ML estimates for possibly hypothetical materials (not simulated directly).

NaBi3S5 [C2/m] | ML-r²SCAN + spin-orbit coupling | valence-band spin-splitting strength α_v 0.0000 eV Å